Estimated by a model fitted to DFT

ML-predicted HSE06 run on 4H-SiC (P6₃mc), substitutional S on the Si site adjacent to substitutional vanadium on the Si site finished: pair binding energy for E_F at midgap (energy released on pairing) = 0.77 eV
surrogate HSE06 hybrid DFT run on wurtzite GaN (P6₃mc, hexagonal), vanadium interstitial next to substitutional In on the Ga site finished: pair binding energy ((In_Ga–vanadiumᵢ)•• from In_Ga× + vanadiumᵢ••, energy released on pairing) = 0.1 eV
ML-estimated HSE06 run on baddeleyite-type HfO2, Sn_Hf substitutional defect as a nearest neighbour of the N interstitial finished: association energy for Sn_Hf(0) + N_i(+2) → Sn_Hf–N_i(+2) = 0.3 eV